Source of all values: a machine-learned model estimating the named method's output, not calculations or measurements. Some random noise has been added.

Note on CuAu(101) bonded to YB6(111) (calcium hexaboride structure) with C at 5.2 atoms per nm² in between (remark: this method has passed no lab check, and failed one on pairs that react): relaxed work of separation (cost per unit area of detaching the film, with the impurity on the more favourable face) with ML-r2SCAN+rVV10 is about 1.79 J/m².
Applied to an overlayer of Cr(110) on Ta2C(0001) (anti-CdI2 structure) with 3.3 atoms/nm² of Cl at the buried interface (remark: this method has passed no lab check, and failed one on pairs that react), ML-r2SCAN+rVV10 gives the interfacial work of separation (both surfaces relaxed, impurity retained by the one that binds it more strongly) as 2.53 J/m².
Going by ML-r2SCAN, the relaxed interfacial work of separation for the Al(111)/B-ended aluminium diboride-type VB2(0001) junction incorporating F at an areal density of 9.7 nm^-2 (remark: not checked against measurements) should be 1.83 J/m².
For a system consisting of a film of Mo(110) on C-ended ζ-Fe2N-type W2C(110) with H at 11.3 atoms per nm² at the interface (remark: not checked against measurements), the ML-r2SCAN relaxed work of separation (impurity left on the energetically preferred surface) is 2.4 J/m².
We report the ML-r2SCAN relaxed adhesion energy (work per area to split the interface, minimized over which surface keeps the impurity) for Zr(0001) bonded to FeB-type TiSi(110) with H at 1.27 monolayer coverage in between (remark: not checked against measurements) as 2.76 J/m².
The ML-r2SCAN+rVV10 prediction for the relaxed adhesion energy (work per area to split the interface, minimized over which surface keeps the impurity) of a film of Co(0001) on fluorite-type CeO2(111) with 0.57 ML of B at the interface (remark: this method failed a lab check: a work of adhesion's change between two substrates) is 2.02 J/m2.
Result for Au(111) on Ti-ended aluminium diboride-type TiB2(0001) with a sheet density of 3.6e14 B atoms per cm² between them (remark: this method has passed no lab check, and failed one on pairs that react), ML-r2SCAN+rVV10 level, film-substrate work of separation (including relaxation, with the impurity remaining on the surface where it is more stable): 4.6 J/m².
Density functional theory with ML-r2SCAN puts the relaxed adhesion energy (work per area to split the interface, minimized over which surface keeps the impurity) for Co(0001) deposited over P at a coverage of 0.43 ML on A-type sesquioxide-type La2O3(0001) (remark: not checked against measurements) at about 0.9 J/m².
The table lists the ML-r2SCAN+rVV10 work of separation (relaxed separated slabs minus the joined interface, per unit area, with the impurity on its preferred side) for NiAl(110) on B-ended aluminium diboride-type ZrB2(0001) with an amount of Al equivalent to 0.44 ML between them (remark: this method has passed no lab check, and failed one on pairs that react) as about 3.2 J/m2.
Using ML-r2SCAN+rVV10, we find that the relaxed work of adhesion for TiAl(101) in contact with fluorite-type CaF2(111) across an interface containing N at a dose of 8.9e14 cm^-2 (remark: this method failed a lab check: a work of adhesion's change between two substrates) is about 0.6 J/m².
The table lists the ML-r2SCAN separation energy per unit area (after relaxation, impurity kept on the side that minimizes the energy) for a film of Cr(110) on TiN(110) (rock salt structure) with an amount of B equivalent to 0.17 ML at the interface (remark: not checked against measurements) as 4.16 J/m2.
For the Zr(0001)-on-FeB-type TiSi(110) interface carrying 5.4 Cl atoms per square nanometre (remark: this method has passed no lab check, and failed one on pairs that react), the work of separation (relaxed, with the impurity staying on whichever surface gives the lower energy) expected from ML-r2SCAN+rVV10 is 1.17 J/m2.
The short answer is that the ML-r2SCAN+rVV10 interfacial work of separation (both surfaces relaxed, impurity retained by the one that binds it more strongly) for Cu(001) deposited over 7.7e14 O atoms per square centimetre on W5Si3(101) (W5Si3 structure) (remark: this method has passed no lab check, and failed one on pairs that react) is 1.52 J/m².
Applied to Pt(111) bonded to B-type pentoxide-type Nb2O5(111) with 0.93 ML of F in between (remark: this method failed a lab check: a work of adhesion's change between two substrates), ML-r2SCAN+rVV10 gives the impurity-modified work of separation as 0.91 J/m².
ML-r2SCAN | Au(111) deposited over an amount of F equivalent to 1/3 ML on wolframite-type MgWO4(010) (remark: not checked against measurements) | work of adhesion (energy per area to part the interface into relaxed surfaces, leaving the impurity where the energy is lower) | about 0.5 J/m2
For a system consisting of Pb(111) in contact with Hf-ended aluminium diboride-type HfB2(0001) across an interface containing an amount of Mg equivalent to 1 ML (remark: not checked against measurements), the ML-r2SCAN work of separation after relaxation is 1.3 J/m2.
